According to ML-r2SCAN meta-GGA, La0.58Hf0.42O1.71 glass (remark: a learned potential made the glass) has a DC dielectric constant of 23.0.
At the ML-r2SCAN+rVV10 level, Sc5NbS4 (Immm) shows a bulk modulus B0 of 105 GPa.